{"compound": "orthorhombic SrZn2SiGe", "space_group": "#44", "method": "ML-r2SCAN", "ε″ (interband, 1 eV)": 17.1}
{"compound": "monoclinic Y2AlAs4Au6", "space_group": "#7", "method": "ML-r2SCAN", "ε″ (interband, 1 eV)": 23.1}
{"compound": "Y3TaGa12", "space_group": "P4/mmm", "method": "ML-r2SCAN", "ε″ (interband, 1 eV)": 42.6}
{"compound": "monoclinic La8Bi2As2Pb2S5", "space_group": "#10", "method": "ML-r2SCAN+rVV10", "ε″ (interband, 1 eV)": 6.5}
{"compound": "tetragonal Mg2PdZn3Ga4", "space_group": "#115", "method": "ML-r2SCAN", "ε″ (interband, 1 eV)": 40.1}
{"compound": "orthorhombic Sc2CoNi", "space_group": "#63", "method": "ML-r2SCAN", "ε″ (interband, 1 eV)": 25.2}
{"compound": "trigonal TiS3Sb4", "space_group": "#156", "method": "ML-r2SCAN", "ε″ (interband, 1 eV)": 19.6}
{"compound": "tetragonal SrNi2N2", "space_group": "#139", "method": "ML-r2SCAN", "ε″ (interband, 1 eV)": 13.0}
{"compound": "tetragonal Ga2Ni3AgSnPdAu3", "space_group": "#123", "method": "ML-r2SCAN", "ε″ (interband, 1 eV)": 28.9}
{"compound": "LaPtGa2Al", "space_group": "Imm2", "method": "ML-r2SCAN", "ε″ (interband, 1 eV)": 33.1}
{"compound": "tetragonal Zr3Mn2Ni", "space_group": "#123", "method": "ML-r2SCAN", "ε″ (interband, 1 eV)": 37.8}
{"compound": "Dy4LaAl15", "space_group": "R-3m", "method": "ML-r2SCAN", "ε″ (interband, 1 eV)": 43.0}
{"compound": "Li2U29", "space_group": "Imm2", "method": "ML-r2SCAN", "ε″ (interband, 1 eV)": 84}
{"compound": "Sc5Pt2Ge", "space_group": "I4/mcm", "method": "ML-r2SCAN", "ε″ (interband, 1 eV)": 36.5}
{"compound": "tetragonal AgCa8Ga5", "space_group": "#82", "method": "ML-r2SCAN", "ε″ (interband, 1 eV)": 33.4}
{"compound": "Cu3SnS4", "space_group": "Pmm2", "method": "ML-r2SCAN+rVV10", "ε″ (interband, 1 eV)": 2.91}
{"compound": "orthorhombic LaEuZnIn2Ni2", "space_group": "#38", "method": "ML-r2SCAN", "ε″ (interband, 1 eV)": 34.6}
{"compound": "hexagonal LaTiCd", "space_group": "#189", "method": "ML-r2SCAN", "ε″ (interband, 1 eV)": 44.6}
{"compound": "hexagonal TiNi4Ge", "space_group": "#191", "method": "ML-r2SCAN", "ε″ (interband, 1 eV)": 38.3}
{"compound": "Zr3CuFe4", "space_group": "P4/mmm", "method": "ML-r2SCAN", "ε″ (interband, 1 eV)": 38.9}
{"compound": "orthorhombic ScGa4", "space_group": "#74", "method": "ML-r2SCAN", "ε″ (interband, 1 eV)": 70}
{"compound": "orthorhombic ZrTa3", "space_group": "#65", "method": "ML-r2SCAN", "ε″ (interband, 1 eV)": 28.0}
{"compound": "monoclinic Sr3Ga3Si", "space_group": "#12", "method": "ML-r2SCAN", "ε″ (interband, 1 eV)": 20.8}
{"compound": "tetragonal La2CuAu4Ti3", "space_group": "#115", "method": "ML-r2SCAN", "ε″ (interband, 1 eV)": 37.5}
{"compound": "orthorhombic TiFeMo4", "space_group": "#65", "method": "ML-r2SCAN", "ε″ (interband, 1 eV)": 57}
{"compound": "orthorhombic Ta3SiC", "space_group": "#63", "method": "ML-r2SCAN", "ε″ (interband, 1 eV)": 37.8}
{"compound": "tetragonal PtIr2Mg2", "space_group": "#139", "method": "ML-r2SCAN", "ε″ (interband, 1 eV)": 35.4}
{"compound": "Ti2TlAl7", "space_group": "P-4m2", "method": "ML-r2SCAN", "ε″ (interband, 1 eV)": 37.2}
{"compound": "hexagonal Y3Mg3CoPtCu", "space_group": "#174", "method": "ML-r2SCAN", "ε″ (interband, 1 eV)": 37.5}
{"compound": "Sc2In3Si2", "space_group": "C2/m", "method": "ML-r2SCAN", "ε″ (interband, 1 eV)": 42.6}
{"compound": "Zr7Ga14ReMo2", "space_group": "P6/mmm", "method": "ML-r2SCAN", "ε″ (interband, 1 eV)": 37.1}
{"compound": "hexagonal FeAsP2", "space_group": "#194", "method": "ML-r2SCAN", "ε″ (interband, 1 eV)": 20.5}